Estimates for ideal, clean interfaces

R-3m Bi4Se3(0001)/P6_3/mmc PdTe(10-10) interface | ML-r²SCAN+rVV10 | work of separation 0.4 J/m²
Na(110)/VSi2(11−21) | ML-r²SCAN+rVV10 (remark: this method has passed no lab check, and failed one on pairs that react) | work of separation 1.1 J/m²
Fm-3m LaMg3(111)/Pm-3m PrCd(100) interface | ML-r²SCAN+rVV10 | work of separation 1.7 J/m²
Cmcm ZrSi2(021) on Fm-3m Xe(100) | ML-r²SCAN+rVV10 (remark: this method failed a lab check: work of separation) | work of separation 0.2 J/m²
Ca(001)/C-terminated WC(0001) | ML-r²SCAN+rVV10 (remark: this method has passed no lab check, and failed one on pairs that react) | work of separation 3.6 J/m²
P2_1/m Ir4Si5(001)/Fd-3m LiGa(100) interface | ML-r²SCAN+rVV10 | work of separation 2.3 J/m²
C2/m TaSb2(20-1)/P6_3/mmc Sr(0001) interface | ML-r²SCAN+rVV10 | work of separation 1.8 J/m²
Pm-3m PrCd(111)/I4/mmm TiAl3(001) interface | ML-r²SCAN+rVV10 | work of separation 2.3 J/m²
P4/mmm TiAl(110)/P4_12_12 TeO2(100) interface | ML-r²SCAN+rVV10 (remark: this method failed a lab check: work of separation) | work of separation 3.9 J/m²
I41/amd Sn(100) on F-43m NiMnSb(110) | ML-r²SCAN+rVV10 | work of separation 1.5 J/m²
Fm-3m Pt(111)/R-3m RbLuO2(10-14) interface | ML-r²SCAN+rVV10 (remark: this method failed a lab check: work of separation) | work of separation 1.2 J/m²
P2_1/m Ta2Se3(10-1)/P6/mmm YB2(10-11) interface | ML-r²SCAN+rVV10 | work of separation 1.2 J/m²
I4/mmm TiAl3(112)/Pnma TlAgTe(100) interface | ML-r²SCAN+rVV10 (remark: this method failed a lab check: work of separation) | work of separation 1 J/m²
P-3m1 PtSe2(0001)/Pmc2_1 InGaN2(010) [wurtzite (10-10)] interface | ML-r²SCAN+rVV10 (remark: this method failed a lab check: work of separation) | work of separation 0.7 J/m²
P6_3/mmc Pt2B(0001)/R-3c CaCO3(10-11) interface | ML-r²SCAN+rVV10 (remark: this method failed a lab check: work of separation) | work of separation 0.6 J/m²
Pmmn RuB2(001)/Fm-3m Au(110) interface | ML-r²SCAN+rVV10 | work of separation 3.2 J/m²
Fm-3m Cu(110) on Pnma SrCaSi(100) | ML-r²SCAN+rVV10 (remark: this method failed a lab check: work of separation) | work of separation 2 J/m²
P6/mmm SrAg5(10-10)/I4/mmm MoSi2(001) interface | ML-r²SCAN+rVV10 | work of separation 2.1 J/m²
P4/mmm MnPt(101)/Pm-3m PrMg(110) interface | ML-r²SCAN+rVV10 | work of separation 2.7 J/m²
F-43m BN(110)/Pnma GdAlO3(001) interface | ML-r²SCAN+rVV10 | work of separation 2.4 J/m²
Fm-3m HoS(100)/C2/m Pt3Si(110) interface | ML-r²SCAN+rVV10 | work of separation 2.4 J/m²
Fm-3m ThP(100)/I4_1/amd Sn(100) interface | ML-r²SCAN+rVV10 | work of separation 1.4 J/m²
P4/mbm Nb3Si2(100)/Pmn2_1 Ag3PS4(100) interface | ML-r²SCAN+rVV10 (remark: this method failed a lab check: work of separation) | work of separation 2.6 J/m²
P-3m1 PtSe2(0001) on Im-3m Na(111) | ML-r²SCAN+rVV10 | work of separation 1 J/m²